Surrogate-model predictions

When Cr(110)/HfSi2(101) is calculated with surrogate r2SCAN+rVV10 (remark: this method has passed no lab check, and failed one on pairs that react), the W_sep is 3.6 J/m².
We ran surrogate r2SCAN+rVV10 on a ZnTiO3(0001)/K3As(0001) stack and found that its W_sep is 1.2 J/m².
When an Ag2F(01-11)/Cu2CdSiS4(010) stack is calculated with surrogate r2SCAN+rVV10 (remark: this method failed a lab check: work of separation), the W_sep is 0.7 J/m².
When P4mm BaTiO3(110) on Pm-3m Rb3AuO(110) is calculated with surrogate r2SCAN+rVV10, the W_sep is 0.6 J/m².
When a V(111)/rhombohedral Al2O3(0001) stack is calculated with surrogate r2SCAN+rVV10 (remark: this method failed a lab check: work of separation), the W_sep is 2.4 J/m².
We ran surrogate r2SCAN+rVV10 on a BaAg2(011)/CoSi(100) stack and found that its W_sep is 1.8 J/m².
When P63/mmc Zr(10-11) on Fm-3m Au(111) is calculated with surrogate r2SCAN+rVV10, the W_sep is 3.7 J/m².
We ran surrogate r2SCAN+rVV10 on a Co2MnSi(110)/AlTaO4(010) stack (remark: this method failed a lab check: work of separation) and found that its W_sep is 1 J/m².
We ran surrogate r2SCAN+rVV10 on Im-3m Li(110) on Pm-3m ThRh3(110) and found that its W_sep is 2.7 J/m².
When a NiAs(10-10)/Nb3Si2(100) stack is calculated with surrogate r2SCAN+rVV10, the W_sep is 3 J/m².
When a Ba2ZnAs2(010)/MgWO4(010) stack is calculated with surrogate r2SCAN+rVV10, the W_sep is 0.9 J/m².
When a LaZn(100)/CaWO4(001) stack is calculated with surrogate r2SCAN+rVV10 (remark: this method failed a lab check: work of separation), the W_sep is 2.2 J/m².
When a Zr5Te4(110)/Co2MnSi(110) stack is calculated with surrogate r2SCAN+rVV10, the W_sep is 1.9 J/m².
We ran surrogate r2SCAN+rVV10 on a LuRh2(100)/ScPt3(110) stack and found that its W_sep is 4.4 J/m².
We ran surrogate r2SCAN+rVV10 on a Ti5Al2C3(0001)/HfW2(100) stack and found that its W_sep is 4.3 J/m².
We ran surrogate r2SCAN+rVV10 on Sb(0001)/PdSi(011) (remark: this method has passed no lab check, and failed one on pairs that react) and found that its W_sep is 0.9 J/m².